At the ML-r²SCAN level, SrIrH5 in Pna21 shows an average electron effective mass of 0.90 m_e.
According to ML-HSE, the (110) face of SbOF3 in Immm (from the bulk band edges) has a valence band maximum below the vacuum level of 11.15 eV.
According to ML-RPBE, the (510) surface of Pr3Pt8Ga3 in C2/m has a ΔE_OH* (RPBE) of -0.59 eV.
At the ML-r²SCAN level, the (10-2) face of V6SiC3 in P21/m shows a surface energy σ of 2.47 J/m².
At the ML-r2SCAN+rVV10 level, amorphous tantalum titanium germanium oxide (Ti/(Ta+Ti+Ge) = 0.2, Ge/(Ta+Ti+Ge) = 0.06) (remark: a learned potential made the glass) shows a per-atom formation energy of -3.00 eV atom⁻¹.
According to ML-r²SCAN, Mg2ScO4 in P4122 has an average LTC at 300 K excluding isotope scattering, from r2SCAN Boltzmann transport calculations of 14.0 W/(m·K).
At the ML-r2SCAN+rVV10 with HSE06 band edges level, interstitial Al in Ca9Al10Zn6P20 in C2/c (in the growth that favours it most) (remark: further charges may be stable) shows an E_form (E_F at midgap) of 2.49 eV.
At the ML-r2SCAN+rVV10 level, bilayer VTe2I2 (remark: this method failed a lab check) shows an ideal work of separation of 0.236 J/m².